Formula	Symmetry	Functional	Young's modulus of elasticity [GPa]
hexagonal TaBeSi	P6$_{3}$/mmc	ML-r2SCAN	310
cubic YNbInNi$_{4}$Sn	F$\bar{4}$3m	ML-r2SCAN	130
monoclinic Ba$_{2}$CaIn$_{2}$P$_{4}$	C2/m	ML-r2SCAN+rVV10	70
orthorhombic YPd$_{2}$Al	Pmmn	ML-r2SCAN	89
monoclinic SrBiF$_{5}$	P2$_{1}$/c	ML-r2SCAN	68
YMnB3	Cmcm	ML-r2SCAN	372
BiCuO2	Pbca	ML-r2SCAN+U	51
hexagonal SrAg$_{5}$	P6/mmm	ML-r2SCAN	67
tetragonal YZrBeB	P$\bar{4}$	ML-PBEsol	129
tetragonal NbTaCo	P4$_{1}$22	ML-PBEsol	200
cubic MgHfNi$_{2}$	Fm$\bar{3}$m	ML-r2SCAN	155
monoclinic Y$_{2}$SnTe$_{4}$	C2/m	ML-r2SCAN+rVV10	48.1